Estimates, from a fitted model

- RbHN2F2 [Pca2_1]: ML-estimated heat of formation ~ -1.15 eV per atom